# Neural-network predictions for real and hypothetical materials

When RbAsSe2 (P21/c) is calculated with ML-r2SCAN, the gravimetric heat capacity at constant volume (298 K) is 0.30 J/(g K).